Machine-learning estimates, not calculations

| Formula | Method | Remark | Result |
|---|---|---|---|
| Fm-3m BaO(100)/Pm-3m Na3OCl(100) stack | ML-estimated r2SCAN+rVV10 | - | interface separation energy 0.68 J m⁻² |
| I4/mmm SrGa4(112)/Pnma TcP3(100) stack | ML-estimated r2SCAN+rVV10 | this method failed a lab check: work of separation | interface separation energy 1.48 J m⁻² |
| Ce(111) on Si-ended Mo3Si(110) (A15 structure) | ML-estimated r2SCAN+rVV10 | this method has passed no lab check, and failed one on pairs that react | work of interfacial separation per unit area 3.26 J m⁻² |
| Pm-3m PrCd(111)/Fm-3m SrF2(111) stack | ML-estimated r2SCAN+rVV10 | this method failed a lab check: work of separation | interface separation energy 0.52 J m⁻² |
| Cmcm NiB(010)/P63/mmc Ti3Al(10-10) stack | ML-estimated r2SCAN+rVV10 | - | interface separation energy 3.92 J m⁻² |
| Pm-3m SrMnO3(100)/P63mc ZnS(10-10) stack | ML-estimated r2SCAN+rVV10 | - | interface separation energy 1.13 J m⁻² |
| P63/mmc TlInS2(0001)/Pmn21 Ag3AsS4(010) stack | ML-estimated r2SCAN+rVV10 | - | interface separation energy 0.36 J m⁻² |
| I4/m Ta4N5(100)/P4/mmm CuAu(101) stack | ML-estimated r2SCAN+rVV10 | - | interface separation energy 2.18 J m⁻² |
| Pm-3m LuMg(100)/P63/mmc NiSb(10-10) stack | ML-estimated r2SCAN+rVV10 | - | interface separation energy 2.58 J m⁻² |
| Cmcm BaPdS2(110)/Pnma AlO2H(100) stack | ML-estimated r2SCAN+rVV10 | - | interface separation energy 0.44 J m⁻² |
| Ia-3 La2O3(110) on Fddd RuGa2(111) | ML-estimated r2SCAN+rVV10 | - | interface separation energy 1.32 J m⁻² |
| Fd-3m Si(110)/C2/m Gd3BiO3(20-1) stack | ML-estimated r2SCAN+rVV10 | - | interface separation energy 2.26 J m⁻² |
| P63/mmc Ti2InN(0001) on Fm-3m GdSb(100) | ML-estimated r2SCAN+rVV10 | - | interface separation energy 2.94 J m⁻² |
| Mo(110)/Si-terminated Ti3SiC2(0001) interface | ML-estimated r2SCAN+rVV10 | this method has passed no lab check, and failed one on pairs that react | work of interfacial separation per unit area 4.69 J m⁻² |
| Fm-3m Fe3Al(100)/Pna21 BiInO3(110) stack | ML-estimated r2SCAN+rVV10 | this method failed a lab check: work of separation | interface separation energy 1.89 J m⁻² |
| Cr(110)/WSi2(001) interface | ML-estimated r2SCAN+rVV10 | this method has passed no lab check, and failed one on pairs that react | work of interfacial separation per unit area 4.01 J m⁻² |
| I4/mmm Sr4As2O(101)/P3121 AlPO4(0001) stack | ML-estimated r2SCAN+rVV10 | - | interface separation energy 1.93 J m⁻² |
| Pnma LaCrO3(110)/P42/m La2Pd2O5(110) stack | ML-estimated r2SCAN+rVV10 | - | interface separation energy 1.9 J m⁻² |
| R-3m RbSmSe2(10-14)/R-3m B(10-11) stack | ML-estimated r2SCAN+rVV10 | - | interface separation energy 1.51 J m⁻² |
| P212121 ZnO2H2(001) on P42/mcm AgTaF6(001) | ML-estimated r2SCAN+rVV10 | - | interface separation energy 0.7 J m⁻² |
| P4mm PbTiO3(100)/I-42d CuInSe2(110) stack | ML-estimated r2SCAN+rVV10 | - | interface separation energy 0.71 J m⁻² |
| Fd-3m LaMg2(100)/F-43m BP(100) stack | ML-estimated r2SCAN+rVV10 | this method failed a lab check: work of separation | interface separation energy 3.16 J m⁻² |
| Fm-3m Ni(100)/Im-3m W(111) stack | ML-estimated r2SCAN+rVV10 | - | interface separation energy 4.66 J m⁻² |
| P21/m HfTe3(001) on P21/c Ca3WO6(001) | ML-estimated r2SCAN+rVV10 | this method failed a lab check: work of separation | interface separation energy 0.47 J m⁻² |
| I41/amd Mo2N(001)/P4/mbm Nb3B2(110) stack | ML-estimated r2SCAN+rVV10 | - | interface separation energy 4.36 J m⁻² |
| P63/mmc Ru(0001) on P4/nmm BiOI(001) | ML-estimated r2SCAN+rVV10 | this method failed a lab check: work of separation | interface separation energy 0.76 J m⁻² |
| Immm K2PtS2(011)/I-42d CdGeAs2(100) stack | ML-estimated r2SCAN+rVV10 | - | interface separation energy 0.48 J m⁻² |
| Pm-3m LiTl(110)/C2/c Cu6Sn5(100) stack | ML-estimated r2SCAN+rVV10 | - | interface separation energy 1.31 J m⁻² |
| Ibam SiSe2(100) on P63/mmc AgCoO2(0001) | ML-estimated r2SCAN+rVV10 | - | interface separation energy 0.57 J m⁻² |
| Fm-3m Ir(111) on I4/mcm Hf2Ge(211) | ML-estimated r2SCAN+rVV10 | - | interface separation energy 5 J m⁻² |
| P4/mmm MnPt(001) on P42/nmc ZrO2(001) | ML-estimated r2SCAN+rVV10 | this method failed a lab check: work of separation | interface separation energy 1.7 J m⁻² |
| P63/mmc MnAs(10-10)/Cmcm Y3Ge4(001) stack | ML-estimated r2SCAN+rVV10 | - | interface separation energy 1.61 J m⁻² |